Estimates, from a fitted model

For each compound: ML-estimated band gap [eV]; ML-estimated volume per atom [Å³]; ML-estimated melting point T_m [K]; ML-estimated bulk modulus K [GPa]
PH12C4Cl, 6.42, 10.69, 245, 7.5
LiMnRh0.4In0.6O4, 1.54, 10.29, 1528, 142
Tb0.4Lu1.6O3 (#167), 5.54, 14.01, 2599, 156
Ca3.36Ce0.64Bi3, 0.34, 32.3, 1604, 40.6
Tl0.95Ga0.05BiP2S6, 1.88, 23.9, 882, 26.5
K2Zn0.45Cd2.55Te4, 2.12, 33.9, 1025, 21.1
Tl2Gd2Sb2Se9, 0.97, 27.3, 1032, 33.7
Li4.89Al0.11TeO6, 4.59, 9.08, 1373, 87